Machine-learning estimates, not calculations

The Si(N)–Ti(Ga) pair in GaN was studied in surrogate HSE06 hybrid DFT (remark: shallow levels aren't counted), where its transition level above valence band (+1/0) equals 0.95 eV.